- RbCoVCl6 (space group R3): ML-r²SCAN+U+rVV10 hole mass 9.0 m_e
- tetragonal K$_{2}$TiBr$_{2}$Cl$_{4}$ (space group I4/mmm): ML-r²SCAN+rVV10 hole mass 1.54 m_e
- trigonal In$_{2}$IrO$_{6}$ (space group P321): ML-r2SCAN meta-GGA hole mass 6.2 m_e
- AuNb(PO4)2 (space group C2/m): ML-r2SCAN meta-GGA hole mass 11.9 m_e
- orthorhombic NaPdGaO$_{4}$ (space group Imma): ML-r2SCAN meta-GGA hole mass 2.55 m_e
- monoclinic C$_{8}$H$_{20}$N$_{14}$Ni (space group P2$_{1}$/c): ML-r²SCAN+rVV10 hole mass 7.7 m_e
- Li8ThTe6 (space group R3): ML-r²SCAN+rVV10 hole mass 1.03 m_e
- tetragonal Na$_{6}$NiS$_{4}$ (space group I$\bar{4}$): ML-r2SCAN meta-GGA hole mass 6.6 m_e
- tetragonal Cu$_{4}$Ag$_{2}$AsPO$_{8}$ (space group P$\bar{4}$2$_{1}$c): ML-r²SCAN+rVV10 hole mass 4.5 m_e
- triclinic Na$_{14}$Ho$_{13}$F$_{53}$ (space group P1): ML-r2SCAN meta-GGA hole mass 23.9 m_e
- spinel tricobalt tetrasulfide: ML-r2SCAN meta-GGA hole mass 1.63 m_e
- monoclinic K$_{2}$CdMg$_{2}$O$_{4}$ (space group C2/m): ML-r2SCAN meta-GGA hole mass 3.04 m_e